Machine-learning estimates, not calculations

Q: What does ML-HSE06 give for a vacant tungsten site beside substitutional zinc on the tungsten sublattice in bulk 2H-WS2?
A: The complex binding energy with E_F at the valence band's top is 1.55 eV.

Q: What does ML-predicted HSE06 give for Be on Hf's site next to interstitial O in monoclinic HfO2 (P21/c)?
A: The binding energy (positive if they attract) (Be_Hf(-2) + O_i(0) → Be_Hf–O_i(-2)) is 0.89 eV.

Task: estimate the surrogate HSE06 result for Ag on Si's site next to Ga on Si's site in α-quartz SiO2 (P3221).
Answer: energy lowering upon pairing, Ag_Si(-1) + Ga_Si(-1) → Ag_Si–Ga_Si(-2) -0.02 eV

Task: estimate the surrogate HSE06 result for interstitial Cu directly beside substitutional Ti on the Mg site in MgO (Fm-3m).
Answer: binding energy of the -1 complex 0.73 eV

Q: What does surrogate HSE06 give for the first-neighbour pair formed by an extra F atom between lattice sites and the Pt_Si substitutional defect in 4H-SiC?
A: The charge-conserving binding energy for Pt_Si(-1) + F_i(-1) → Pt_Si–F_i(-2) is 0.19 eV.

Task: estimate the ML-estimated HSE06 result for Si on Ge's site next to interstitial Fe in germanium.
Answer: binding energy, neutral complex from neutral partners 0.09 eV

Q: What does estimated HSE06 give for boron at a zirconium site paired with an yttrium atom occupying a zirconium site in baddeleyite (ZrO2)?
A: The binding energy with the Fermi level at the conduction band's bottom is 0.08 eV.

Task: estimate the estimated HSE06 result for Zr on La's site next to interstitial Mn in rhombohedral LaAlO3 (R-3c).
Answer: binding energy of the pair in charge state +5 0.09 eV

Q: What does surrogate HSE06 give for the Mg-on-Sn substitution directly beside the Be_Sn substitutional defect in rutile SnO2 (P42/mnm)?
A: The pair binding energy at total charge -1 is 1.36 eV.

Task: estimate the ML-predicted HSE06 result for an empty Cd lattice site and a single B atom replacing Cd on neighbouring sites in zinc-blende CdTe.
Answer: binding energy of the neutral pair 1.32 eV

Q: What does ML-estimated HSE06 give for the Na interstitial as a nearest neighbour of substitutional Ti on the Ga site in zinc-blende GaP?
A: The binding energy of the neutral pair is 0.96 eV.

Task: estimate the ML-estimated HSE06 result for the F_As-Ni_i complex in zinc-blende BAs.
Answer: binding energy (positive if they attract) (Fermi level at mid-gap) 0.86 eV

Q: What does ML-estimated HSE06 give for the Ta-on-In substitution and Ta occupying one In site side by side in bixbyite In2O3?
A: The binding energy (positive if they attract) (Fermi level at the host's own trapped hole's level) is -1.13 eV.

Task: estimate the surrogate HSE06 result for the 1NN complex of S occupying one N site with a single O interstitial in wurtzite GaN.
Answer: binding energy with pair and constituents neutral 0.73 eV

Task: estimate the surrogate HSE06 result for Be occupying one Hf site with Ba on the Zr sublattice as its nearest neighbour in HfZrO4 (Pc) (an ordered alloy).
Answer: charge-conserving binding energy for Ba_Zr(0) + Be_Hf(0) → Ba_Zr–Be_Hf(0) 2.5 eV

Task: estimate the ML-HSE06 result for a single Zn interstitial and Zr occupying one Zn site on neighbouring sites in wurtzite ZnO.
Answer: charge-conserving binding energy for Zr_Zn(+2) + Zn_i(+2) + 2 e⁻ → Zr_Zn–Zn_i(+2) -0.63 eV

Task: estimate the ML-predicted HSE06 result for an extra K atom between lattice sites immediately neighbouring a single Se atom replacing O in cubic Sc2O3.
Answer: binding energy (positive if they attract) (between neutral defects) 0.37 eV

Task: estimate the ML-predicted HSE06 result for a complex of interstitial Mn and Ga on the Al sublattice at nearest-neighbour separation in α-Al2O3.
Answer: binding energy with the Fermi level at the valence band's top -0.04 eV

Task: estimate the estimated HSE06 result for a vacancy of Sb next to interstitial K in zinc-blende GaSb.
Answer: complex binding energy, v_Sb(-1) + K_i(+1) → v_Sb–K_i(0) 0.87 eV

Task: estimate the ML-predicted HSE06 result for F substituting for Ge paired with Sc substituting for Ge in zinc-blende SiGe (an ordered alloy).
Answer: binding energy of the pair in charge state +1 1.24 eV

Task: estimate the ML-HSE06 result for the N_O-S_O complex in litharge-type SnO.
Answer: pair binding energy for a Fermi level at the conduction band's bottom 0.02 eV

Task: estimate the estimated HSE06 result for the Ga_W-Sc_W pair in 2H-WSe2 (P63/mmc).
Answer: energy released by the reaction Ga_W(-1) + Sc_W(-1) → Ga_W–Sc_W(-2) 0.15 eV

Q: What does ML-estimated HSE06 give for a single Ba atom replacing Ga immediately neighbouring the Sn_Zn substitutional defect in InGaZnO4 (P2/m) (an ordered alloy)?
A: The binding energy in the neutral charge state is 2.57 eV.

Task: estimate the estimated HSE06 result for sodium on the molybdenum site next to a Te_S substitution in molybdenite (MoS2) (P63/mmc).
Answer: binding energy evaluated at the conduction band's bottom 0.19 eV

Q: What does estimated HSE06 give for F substituting for O in the first coordination shell of the I_O substitutional defect in wurtzite BeO?
A: The charge-conserving binding energy for F_O(-1) + I_O(-1) → F_O–I_O(-2) is 2.05 eV.

Q: What does ML-estimated HSE06 give for a complex of Sn on the Si site and interstitial Mn in Si-I?
A: The binding energy of the neutral pair is 0.1 eV.

Q: What does ML-predicted HSE06 give for interstitial K next to interstitial O in β-Ga2O3 (C2/m)?
A: The association energy for K_i(+1) + O_i(+1) → K_i–O_i(+2) is -0.12 eV.

Q: What does ML-HSE06 give for an extra, interstitial Al atom next to an extra, interstitial Cr atom in wurtzite AlN?
A: The binding energy in the neutral charge state is 1.98 eV.

Task: estimate the ML-predicted HSE06 result for the Cr_i defect paired with Fe on the Ga sublattice at nearest-neighbour distance in zinc-blende GaAs.
Answer: binding energy (positive if they attract) (Fe_Ga(0) + Cr_i(+1) → Fe_Ga–Cr_i(+1)) 0.73 eV

Q: What does estimated HSE06 give for Re in place of one In atom beside O replacing a P atom in zinc-blende InP (F-43m)?
A: The binding energy when E_F lies at the valence band's top is -0.53 eV.

Task: estimate the surrogate HSE06 result for the Al_Zn-Hf_Zn complex in zinc-blende ZnSe.
Answer: complex binding energy, Al_Zn(+1) + Hf_Zn(0) → Al_Zn–Hf_Zn(+1) 0.14 eV

Task: estimate the ML-estimated HSE06 result for Li on In's site next to S on As's site in CuAu-I ordered InGaAs2 (P-4m2) (an ordered alloy).
Answer: reaction energy gain for Li_In(-2) + S_As(+1) → Li_In–S_As(-1) 0.95 eV